# Approximate values from a learned model for known or invented materials (not calculations)

1. SnYLi3Se5 (space group #8): ML-hybrid DFT (HSE06) high-frequency relative permittivity 6.45
2. NaBeGeAs2 (space group P-1): ML-DFT (r2SCAN) r2SCAN-calculated ε_inf 8.9
3. Ho4Ba3Te9 (space group #155): ML-DFT (r2SCAN) high-frequency relative permittivity 7.56
4. Ga12O17S (space group #14): ML-hybrid DFT (HSE06) high-frequency relative permittivity 3.63
5. Hg2CuBS4 (space group #82): ML-DFT (r2SCAN) r2SCAN-calculated ε_inf 10.1
6. BaIn2O3 (space group P6322): ML-hybrid DFT (HSE06) high-frequency relative permittivity 4.66
7. TlFeLi2Si4O12 (space group #5): ML-HSE06, on the structure from r²SCAN+U high-frequency relative permittivity 3.18
8. Bi4Ag5In3F36 (space group #55): ML-hybrid DFT (HSE06) high-frequency relative permittivity 2.82
9. Fe2Ta2Sc4CsHS18 (space group #12): ML-DFT (r2SCAN) r2SCAN-calculated ε_inf 6.78
10. MnSiP5 (space group #2): ML-DFT (r2SCAN) high-frequency relative permittivity 18.1
11. N2S4O2 (space group P-1): ML-DFT (r2SCAN) high-frequency relative permittivity 3.47
12. C14H13ClO4 (space group #2): ML-hybrid DFT (HSE06) high-frequency relative permittivity 2.83
13. CaYAlO4 (space group Pnma): ML-DFT (r2SCAN) r2SCAN-calculated ε_inf 3.23
14. NaTlGaBO4 (space group I-4): ML-PBEsol+U high-frequency relative permittivity 4.03
15. Bi2GeTe4 (space group R-3m): ML-DFT (r2SCAN) high-frequency relative permittivity 29.0
16. ordered In0.875Al0.125P (space group #216): ML-hybrid DFT (HSE06) high-frequency relative permittivity 8.8